To the reader: each result here is what a machine-learned model estimates the named functional would give, not a calculation or measurement. Some random noise has been added.

The table lists the ML-estimated HSE06 pairing energy (isolated neutral defects minus neutral pair, positive if bound) for the first-neighbour pair formed by an extra Nb atom between lattice sites and an interstitial Nb atom in C (Fd-3m) as 5.0 eV.
System: a pair of adjacent defects in zinc-blende ZnTe comprising one Br atom in place of a host Te atom and an interstitial vanadium atom; functional: ML-estimated HSE06; binding energy (neutral pair relative to its separate neutral parts, positive if bound): 0.3 eV.
As for the nearest-neighbour configuration of Zr occupying one Al site and one Mn atom in place of a host Al atom in LaAlO3, the pairing energy (isolated neutral defects minus neutral pair, positive if bound) with ML-estimated HSE06 comes out at 0.7 eV.
ML-estimated HSE06 predicts the complex binding energy (sum of the two neutral formation energies minus that of the neutral pair) for the Na interstitial adjacent to a single F atom replacing O in α-Al2O3 to be -0.5 eV.
The ML-estimated HSE06 number for the pair binding energy of As substituting for O with a single Y vacancy as its nearest neighbour in bixbyite Y2O3 (remark: all defects neutral) is about 4.7 eV.
Modelling Si on the O sublattice and Ta on the Ti sublattice in adjacent positions in the anatase TiO2 lattice with ML-estimated HSE06, one finds that the binding energy (neutral pair relative to its separate neutral parts, positive if bound) is 0.5 eV.
What does ML-estimated HSE06 give for the neutral binding energy (referenced to the two isolated neutral defects, positive if pairing is favoured) of a defect pair in monolayer WS2 with a single Ti adatom next to one In atom in place of a host W atom? about 3.0 eV.
When quartz-type GeO2 containing one Nb atom in an interstitial position and substitutional Sn on the Ge site as nearest neighbours (remark: all defects neutral) is treated with ML-estimated HSE06, the binding energy is 1.5 eV.
